# Machine-learning estimates for known or invented materials (not simulated directly)

| Formula | Theory | Remark | Interface separation energy [J/m^2] |
|---|---|---|---|
| Pm-3m LaAlO3(110) on Pnma BaCu2S2(100) | ML-r²SCAN+rVV10 | this method failed a lab check | 1.14 |
| YInO3 (10-10) (P63cm) on top of MoSe2 (0001) (P63/mmc) | ML-r²SCAN+rVV10 | this method failed a lab check | 0.46 |
| BaS3 (101) (P-421m) on top of MnPS3 (001) (C2/m) | ML-r²SCAN+rVV10 | this method failed a lab check | 0.29 |
| PrBr3 (10-11) (P63/m) on top of Ba4Ta2O9 (0001) (P63/m) | ML-r²SCAN+rVV10 | this method failed a lab check | 0.26 |
| ScS (100) (Fm-3m) on top of CaF2 (110) (Fm-3m), lattice match 2 | ML-r²SCAN+rVV10 | this method failed a lab check | 0.61 |
| IrSi (010) (Pnma) on top of FeF2 (001) (P42/mnm) | ML-r²SCAN+rVV10 | this method failed a lab check | 1.48 |
| R-3m SrCN2(01-12) on C2/c Nb2O5(111) | ML-r²SCAN+rVV10 | this method failed a lab check | 0.96 |
| PbSe (100) (Fm-3m) on top of GaP (110) (F-43m) | ML-r²SCAN+rVV10 | this method failed a lab check | 0.44 |
| KAuO2 (001) (Pmmm) on top of ZnCr2O4 (100) (Fd-3m) | ML-r²SCAN+rVV10 | this method failed a lab check | 0.82 |
| WC (10-10) (P-6m2) on top of CaMoO4 (001) (I41/a) | ML-r²SCAN+rVV10 | this method failed a lab check | 0.58 |
| CaF2 (110) (Fm-3m) on top of BaTe3 (001) (P-421m) | ML-r²SCAN+rVV10 | this method failed a lab check | 0.18 |
| Ta2Ni (211) (I4/mcm) on top of TiTe2 (0001) (P-3m1) | ML-r²SCAN+rVV10 | this method failed a lab check | 1.92 |